Compound, Space group, Functional, Static permittivity
beta-Al₂Ca₃N₄, -, ML-r²SCAN, 17.3
AlAgI₃Br, Pnma, ML-r2SCAN and r2SCAN+rVV10, 5.17
Cs6Sn8Sb14TePb10, P-1, ML-r2SCAN and r2SCAN+rVV10, 23.1
SrCuCa₂O₄, P4/mmm, ML-r2SCAN and HSE06, 13.7
Al₇Fe₃O₁₄, Cc, ML-r2SCAN+U and HSE06, 11.1
Al₂MgLa₄GeO₁₂, R3̄, ML-r²SCAN, 27.3
InH₂Br, R3̄, ML-r2SCAN+U+rVV10 and HSE06, 8.0
TiNiEu₂O₆, P2₁/c, ML-r2SCAN+U and HSE06, 24.6
Fe2V4O13, P21/c, ML-PBEsol+U, 12.9
CoCO3F, P21, ML-r2SCAN+U and HSE06, 7.8
WMo₇Mn₄Mg₄O₃₂, C2, ML-PBEsol+U, 11.6
BeBa₂N₂, I4/mmm, ML-r²SCAN, 26.9
GaKO₂, R3̄m, ML-r²SCAN, 11.8
AlNb3O9, Pmc21, ML-r²SCAN, 32.0
Hg2BeO3, Cmc21, ML-r²SCAN, 20.8
CdCu₂SiTe₄, I4̄2m, ML-r²SCAN, 12.5
CaMgH4, Cmc21, ML-r²SCAN, 12.6
BaMgO₄, P1̄, ML-r²SCAN, 11.6
Al₂InBeAsTeSe₃, P1, ML-r²SCAN, 9.6
Nb₂HfO₇, Pa3̄, ML-r²SCAN, 11.5
Li2In8AgSb4H9O24, P-1, ML-r²SCAN, 12.5
Pa₄Li₃NaO₁₂, Im3̄, ML-HSE, 26.5
Cs2ThCl6, C2, ML-r2SCAN and r2SCAN+rVV10, 6.42
FeSrSi₂O₆, C2/c, ML-r2SCAN+U and HSE06, 8.5